Machine-learning estimates for known or invented materials (not simulated directly):

[ML-r2SCAN+rVV10] interface between Y(0001) and Ti-terminated Ti2SC(0001) (211 MAX structure) (remark: this method failed a lab check): reversible work per unit area to separate the interface into two free surfaces = 3.09 J m-2
[ML-r2SCAN+rVV10] CuZn(110) on TiSi2(001) (C49 structure) (remark: this method failed a lab check): reversible work per unit area to separate the interface into two free surfaces = 2.65 J m-2
[ML-r2SCAN+rVV10] interface between W(110) and B-terminated YB2(0001) (aluminium diboride structure) (remark: this method failed a lab check): reversible work per unit area to separate the interface into two free surfaces = 6.34 J m-2
[ML-r2SCAN+rVV10] K(110) on TiO2(101) (anatase structure) (remark: this method failed a lab check): reversible work per unit area to separate the interface into two free surfaces = 1.01 J m-2
[ML-r2SCAN+rVV10] interface between Mo(110) and SrO-terminated SrTiO3(001) (cubic perovskite structure) (remark: this method failed a lab check): reversible work per unit area to separate the interface into two free surfaces = 1.05 J m-2
[ML-r2SCAN+rVV10] interface between Pt3Sn(111) and Mg-terminated KMgF3(001) (cubic perovskite structure) (remark: this method failed a lab check): reversible work per unit area to separate the interface into two free surfaces = 0.54 J m-2
[ML-r2SCAN+rVV10] interface between Pt(111) and Al-terminated V2AlC(0001) (211 MAX structure) (remark: this method failed a lab check): reversible work per unit area to separate the interface into two free surfaces = 4.81 J m-2
[ML-r2SCAN+rVV10] Re(0001) on LaB6(111) (calcium hexaboride structure) (remark: this method failed a lab check): reversible work per unit area to separate the interface into two free surfaces = 2.95 J m-2
[ML-r2SCAN+rVV10] interface between K(110) and TiSi-terminated Ti5Si3(0001) (Mn5Si3 structure) (remark: this method failed a lab check): reversible work per unit area to separate the interface into two free surfaces = 0.91 J m-2
[ML-r2SCAN+rVV10] interface between Ce(001) and LaInO3(010) (orthorhombic perovskite structure) (remark: this method failed a lab check): reversible work per unit area to separate the interface into two free surfaces = 3.65 J m-2
[ML-r2SCAN+rVV10] interface between Pt(001) and NiSi(210) (MnP structure) (remark: this method failed a lab check): reversible work per unit area to separate the interface into two free surfaces = 4.45 J m-2
[ML-r2SCAN+rVV10] In(101) on SnO2(101) (rutile structure) (remark: this method failed a lab check): reversible work per unit area to separate the interface into two free surfaces = 1.40 J m-2